Surrogate-model predictions

estimated r2SCAN+rVV10 gives Fm-3m K2SiF6(110) on R-3m CuAlO2(01-12) an ideal work of separation (W_sep) of 0.32 J m-2.